Q: What does ML-r2SCAN+rVV10 give for BaMgAl [I4/mmm]?
A: The bulk elastic modulus is 25.8 GPa.